Cd2ZnMgS4 (space group I-42m), neutral Mg vacancy, Mg-rich limit by ML-r²SCAN → formation energy 6.05 eV